Estimates for ideal, clean interfaces

- rhombohedral LaAlO3 (01-12) on top of Ba4Sb2O (001): ML-predicted r2SCAN+rVV10 ideal work of separation 2 J/m^2
- R-3m Ti5Al2C3(0001) on P-6m2 WN(0001): ML-predicted r2SCAN+rVV10 ideal work of separation 6.5 J/m^2
- Ra (100) on top of BeTe (100): ML-predicted r2SCAN+rVV10 (remark: this method failed a lab check: work of separation) ideal work of separation 1 J/m^2
- HgF2 (110) on top of trigonal Si3N4 (10-10): ML-predicted r2SCAN+rVV10 ideal work of separation 2.7 J/m^2